All results below come from a machine-learned surrogate that estimates what the named method would give; none is a calculation or measurement. Some random noise has been added.

For Si containing interstitial Fe attached to a vacant site bordered by three Sb in substitutional positions (remark: all defects neutral), we find the ML-HSE06 interstitial trapping energy to be 1.7 eV.
For reference, the ML-HSE06 binding energy of the complex (neutral pair from neutral constituents, positive means attraction) for a complex of Ta at the Ge position and Ag at the Ge position in zinc-blende SiGe (F-43m, #216, ordered mixed crystal) is 1.1 eV.
The ML-HSE06 complex binding energy (neutral defects, > 0 is attractive) for the W–Co complex (W$_\text{Ge}$–Co$_\text{i}$) in diamond-cubic Ge is about 1.78 eV.
Here the binding energy of the complex (> 0 is attractive) for neutral defects for F on Ge's site next to Hf on Si's site in zinc-blende SiGe (F-43m, an ordered alloy) is given by ML-HSE06 as 3.03 eV.
The ML-HSE06 number for the binding energy of the complex (energy cost of separating the pair) for neutral defects of Sn on the Si site adjacent to the Ru interstitial in zincblende SiGe (#216, alloy in an ordered configuration) is 0.1 eV.
Note that the ML-HSE06 binding energy E_b (neutral pair from neutral constituents, positive = bound) for Agᵢ–F_Ge in Ge is 2.0 eV.
For reference, the ML-HSE06 binding energy (positive if they attract) (between neutral defects) for a boron–sulfur defect pair (B_Ge–S_Ge) in zinc-blende SiGe (F-43m, long-range-ordered alloy) is 1.1 eV.
Q: What is the ML-HSE06 E_bind for neutral pair from neutral constituents (positive means attraction) for Nb on Ge's site next to Nb on Ge's site in zinc-blende SiGe (F-43m, an ordered alloy)? A: about 0.9 eV.
